{"formula": "Fr12Pb5I18N4Cl4", "sg": "R-3", "xc": "ML-r2SCAN+rVV10 and r2SCAN", "highest polar longitudinal optical phonon frequency [cm-1]": 763}
{"formula": "potassium strontium tantalum selenide (KSrTaSe₄)", "sg": "P2₁/m", "xc": "ML-r2SCAN+rVV10", "high-frequency edge of the phonon DOS [cm-1]": 315}
{"formula": "ZnTaO3", "sg": "P-31m", "xc": "ML-DFT-HSE06", "reflectance R (hν < Eg)": 0.134}
{"formula": "GaGeTe(0001) with an IrO₂(110) overlayer", "xc": "ML-r2SCAN+rVV10", "shortest film–substrate distance [Å]": 2.44}